Surrogate-model predictions

K substituting Si and migrating via a Si vacancy with charge +1 in SiC (4H) was studied in ML-HSE06, where its rate-limiting migration barrier equals 5.02 eV.

Interstitial H in the -1 charge state in GeO2 (α-quartz) was studied in surrogate r2SCAN, where its migration barrier equals 0.6 eV.

W in interstitial configuration with charge +1 in monoclinic ZrO2 was studied in ML-predicted r2SCAN, where its migration enthalpy equals 2.88 eV.

Mn interstitial in charge state +3 in Sc2O3 (bixbyite) was studied in ML-predicted r2SCAN, where its diffusion barrier equals 1.34 eV.

The Lu interstitial in charge state +3 in TiO2 (I41/amd) (anatase) was studied in ML-predicted HSE06, where its hopping barrier for long-range diffusion equals 1.62 eV.

Vacancy-assisted Mo on Al sites (with V_Al), q = 0 in AlAs (zinc-blende) was studied in estimated r2SCAN, where its migration barrier equals 2.13 eV.

O-site Br with an adjacent O vacancy carrying total charge +1 in Al2O3 (C2/m) (θ-phase) was studied in ML-r2SCAN, where its rate-limiting migration barrier equals 4.06 eV.

The N interstitial carrying total charge -3 in wurtzite ZnO was studied in estimated r2SCAN, where its long-range migration barrier equals 1.67 eV.

The +1 state of Br_int in LiTaO3 (R3c) (rhombohedral) was studied in surrogate HSE06, where its energy barrier for diffusion (excluding formation) equals 1.39 eV.

Re migration by the vacancy mechanism in W (Im-3m) (bcc, on W's site, paired with a vacancy of W) was studied in ML-estimated r2SCAN, where its migration barrier equals 2.04 eV.

As(i) in the 0 charge state in silicon was studied in estimated r2SCAN, where its rate-limiting migration barrier equals 0.34 eV.

Interstitially diffusing S [0] in bixbyite Y2O3 was studied in estimated HSE06, where its activation energy for migration equals 1.31 eV.